Machine-learning estimates, not calculations

According to surrogate r²SCAN+rVV10, Pm-3m LaZn(100) on Fd-3m Bi2Ru2O7(100) has a work of separation W_sep of 5.36 J/m².
According to surrogate r²SCAN+rVV10, P4/nmm BaZrN2(001) on I4/m Ba2CaWO6(001) has a work of separation W_sep of 2.4 J/m².